Approximate values from a learned model for real and hypothetical materials:

With ML-HSE06 hybrid DFT, we obtain for Nd2SrO4 (Pnma) (remark: 4f levels left out) a predicted band gap of 4.84 eV. With ML-HSE06 hybrid DFT, we obtain for MnCuAuF11 (C2/m) a predicted band gap of 2.29 eV. Calculations on Sn2Al2AuAs5 (C2) with ML-HSE06 hybrid DFT yield a predicted band gap of 0.35 eV. Calculations on GeW2O8 (P2/c) with ML-HSE06 hybrid DFT yield a predicted band gap of 3.97 eV. With ML-GW (G₀W₀@r²SCAN), we obtain for ordered Zr0.5Ti0.5S3 (P21/m) a predicted band gap of 1.62 eV. With ML-HSE06 hybrid DFT, we obtain for Cu3Pd3TeO14P2 (P321) a predicted band gap of 2.00 eV. Calculations on Be(BrO3)2·4H2O (I-42d) with ML-HSE06 hybrid DFT yield a predicted band gap of 6.12 eV. Calculations on SnThRb2Te2Se2 (P1) with ML-HSE06+D3 yield a predicted band gap of 1.75 eV.